Learned estimates of DFT results for known or invented materials (not first-principles results).

ML-r²SCAN+rVV10 run on triclinic Cr6H10Se2SN2O (No. 2) finished: hole mass = 8.2 m_e
ML-r²SCAN+rVV10 run on triclinic C19H16ClNO2 (No. 2) finished: hole mass = 10.4 m_e
ML-r²SCAN+U run on trigonal Cr2Mo6W2O21 (No. 165) finished: hole mass = 4.0 m_e
ML-r²SCAN+U run on NiLa2O(PO4)2 (Pnma) finished: hole mass = 6.2 m_e
ML-r²SCAN+rVV10 run on triclinic C14H15IO4S (No. 2) finished: hole mass = 8.9 m_e
ML-r²SCAN run on tetragonal PbMg16Hf15N32 (No. 115) finished: hole mass = 0.76 m_e
ML-r²SCAN+U+rVV10 run on orthorhombic Mn2V7F21 (No. 31) finished: hole mass = 21.2 m_e
ML-r²SCAN+rVV10 run on Li2TlIn4Br7 (Pm-3m) finished: hole mass = 0.50 m_e
ML-r²SCAN+rVV10 run on tetragonal CsBa2SnSe4Cl (No. 140) finished: hole mass = 1.31 m_e
ML-r²SCAN run on orthorhombic Li16MgSb4Te3 (No. 71) finished: hole mass = 0.53 m_e
ML-r²SCAN run on Ta2W2O11 (P-42m) finished: hole mass = 3.21 m_e
ML-r²SCAN run on trigonal Sr6N3I2Cl (No. 164) finished: hole mass = 12.6 m_e